At the ML-r2SCAN level, AcO2H2Br in P21/m (at a temperature of 300 K) shows a heat-capacity-weighted anharmonic phonon linewidth as a percentage of frequency of 5.7.
At the ML-r2SCAN level, W4Cu4Se3S9 in Pnma (at a temperature of 300 K) shows a heat-capacity-weighted anharmonic phonon linewidth as a percentage of frequency of 0.9.
At the ML-r2SCAN+rVV10 level, Na2ReBr3Cl3 in Fm-3m (at 300 K) shows a heat-capacity-weighted anharmonic phonon linewidth as a percentage of frequency of 7.2.
According to ML-r2SCAN+rVV10, CaHgSe2 in P-4m2 (at a temperature of 300 K) has a heat-capacity-weighted anharmonic phonon linewidth as a percentage of frequency of 5.9.
At the ML-r2SCAN level, SrZn3O4 in Cm (at 300 K) shows a heat-capacity-weighted anharmonic phonon linewidth as a percentage of frequency of 2.3.
According to ML-r2SCAN+rVV10, TlYSe2 in R-3m (at 300 K) has a heat-capacity-weighted anharmonic phonon linewidth as a percentage of frequency of 3.1.
At the ML-r2SCAN level, Ca6FeC2N7 in P-42m (at a temperature of 300 K) shows a heat-capacity-weighted anharmonic phonon linewidth as a percentage of frequency of 2.9.
According to ML-r2SCAN+U+rVV10, RhO2H in Cmc21 (at a temperature of 300 K) has a heat-capacity-weighted anharmonic phonon linewidth as a percentage of frequency of 0.4.